Estimates for ideal, clean interfaces

Cu(111) (Fm$\bar{3}$m) on top of Mo$_{2}$N(100) (I4$_{1}$/amd) was studied in surrogate r2SCAN+rVV10, where its work of interfacial separation equals 3.08 J m⁻².
TiSe$_{2}$(0001) (P$\bar{3}$m1) on top of Ti$_{3}$AlC(100) (Pm$\bar{3}$m) was studied in surrogate r2SCAN+rVV10, where its work of interfacial separation equals 1.59 J m⁻².
Within surrogate r2SCAN+rVV10, Pd$_{2}$Si(0001) (P$\bar{6}$2m) on top of Dy(0001) (P6$_{3}$/mmc) is found to have a work of interfacial separation of 3.68 J m⁻².
CoSn$_{2}$(100) (I4/mcm) on top of LaMg$_{2}$(111) (Fd$\bar{3}$m) was studied in surrogate r2SCAN+rVV10, where its work of interfacial separation equals 2.47 J m⁻².
Within surrogate r2SCAN+rVV10, Im-3m Fe(110) on P63/mmc La(0001) is found to have a work of interfacial separation of 3.03 J m⁻².
Within surrogate r2SCAN+rVV10, CuS$_{2}$(100) (Pa$\bar{3}$) on top of Sr$_{2}$TiO$_{4}$(001) (I4/mmm) (remark: this method failed a lab check: work of separation) is found to have a work of interfacial separation of 0.57 J m⁻².
Within surrogate r2SCAN+rVV10, the Al(001)–VB(111) (CrB type) interface (remark: this method has passed no lab check, and failed one on pairs that react) is found to have a work of separation (WoS) of 3.43 J m⁻².
Within surrogate r2SCAN+rVV10, ThNi$_{2}$(0001) (P6/mmm) on top of NbIr(100) (P4/mmm) is found to have a work of interfacial separation of 4.81 J m⁻².